Surrogate-model predictions

ML-r2SCAN run on HfO2, diffusing Ru interstitials in the +1 charge state, polar orthorhombic finished: migration barrier = 2.49 eV
ML-predicted HSE06 run on zircon, ZrSiO4, N_int(-1) finished: rate-limiting migration barrier = 1.46 eV
ML-predicted r2SCAN run on SiC, substitutional Fe on the C sublattice diffusing with a C vacancy in the +1 charge state, 4H finished: rate-limiting migration barrier = 5.14 eV
estimated HSE06 run on ZnSe, Ta on interstitial sites in charge state +4, zinc-blende finished: kinetic barrier to long-range diffusion = 1.63 eV
estimated HSE run on zinc-blende GaP, diffusion of interstitial vanadium, charge state +2 finished: migration barrier = 1.51 eV
ML-predicted HSE06 run on ZrO2, B in interstitial configuration in charge state +1, tetragonal finished: migration energy = 1.42 eV
ML-estimated r2SCAN run on bixbyite Y2O3, interstitial P atoms with charge +5 finished: migration barrier = 2.65 eV
ML-estimated r2SCAN run on rutile SnO2, Re(Sn) diffusing via V(Sn), q = -3 finished: rate-limiting migration barrier = 3.61 eV
ML-r2SCAN run on GaN, +3 state of Mn interstitial, wurtzite finished: energy barrier for diffusion (excluding formation) = 1.33 eV
ML-r2SCAN run on Pt, diffusing F interstitials, fcc finished: long-range migration barrier = 0.97 eV
ML-HSE06 run on Si, Pd_Si + V_Si complex in the +1 charge state, diamond-cubic finished: migration enthalpy = 1.26 eV
ML-predicted r2SCAN run on Rh, Ge substituting Rh and migrating via a Rh vacancy, fcc finished: migration barrier = 1.56 eV
surrogate r2SCAN run on Al2O3 (C2/m), Fe migration by the vacancy mechanism, θ-phase, on Al's site, paired with a vacancy of Al, charge -4 finished: rate-limiting migration barrier = 2.42 eV
ML-r²SCAN run on Ga2O3 (C2/m), vanadium migration by the interstitial mechanism, β-phase, charge +5 finished: migration barrier = 1.11 eV
estimated r2SCAN run on GeO2 (P3121), P(i) [+1], α-quartz finished: migration enthalpy = 1.36 eV
ML-r2SCAN run on zinc-blende BAs, Y atom at an interstitial site in the +3 charge state finished: energy barrier for diffusion (excluding formation) = 2.51 eV
surrogate HSE06 run on SrTiO3 (I4/mcm), Ga_i(+1), tetragonal finished: activation energy for migration = 0.97 eV
ML-predicted r2SCAN run on TiO2 (P42/mnm), Ru migration by the interstitial mechanism, rutile, charge +3 finished: rate-limiting migration barrier = 2 eV
estimated HSE06 run on ZnTe (F-43m), Zn-site Zr with an adjacent Zn vacancy in the 0 charge state, zinc-blende finished: rate-limiting migration barrier = 1.52 eV
surrogate r2SCAN run on WS2 (P63/mmc), interstitial I atoms with charge -1, bulk 2H finished: kinetic barrier to long-range diffusion = 1.16 eV
ML-predicted r2SCAN run on ZrN (Fm-3m), vacancy-mediated P diffusion, rock-salt, on Zr's site, paired with a vacancy of Zr finished: migration barrier = 3.2 eV
estimated r2SCAN run on La2O3, interstitial Au atoms in the +3 charge state, hexagonal finished: kinetic barrier to long-range diffusion = 1.44 eV
ML-r2SCAN run on cubic BN, Co atom at an interstitial site in charge state 0 finished: migration barrier = 0.73 eV
ML-estimated r2SCAN run on CdTe (F-43m), interstitial Mn atoms with charge 0, zinc-blende finished: activation energy for migration = 0.44 eV
ML-predicted HSE06 run on SnO (P4/nmm), interstitially diffusing As with charge +3, tetragonal finished: energy barrier for diffusion (excluding formation) = 1.16 eV
ML-estimated r2SCAN run on ZnO, Mn interstitial [+4], wurtzite finished: rate-limiting migration barrier = 1.25 eV
estimated r2SCAN run on TaC (Fm-3m), H on the Ta site paired with a Ta vacancy, rock-salt finished: migration barrier = 3.77 eV
ML-predicted r2SCAN run on cuprite Cu2O, Pd_int, q = +1 finished: migration enthalpy = 0.52 eV
ML-predicted HSE06 run on zinc-blende ZnS, Ga on interstitial sites, q = -1 finished: energy barrier for diffusion (excluding formation) = 0.88 eV
surrogate r2SCAN run on YOF (R-3m), Au(i)^+3, rhombohedral finished: migration barrier = 1.79 eV
estimated HSE06 run on Si3N4 (P63/m), Zr atom at an interstitial site [+4], β-phase finished: migration energy = 0.75 eV
estimated HSE06 run on In2O3, mobile interstitial Si [+2], bixbyite finished: diffusion barrier = 1.64 eV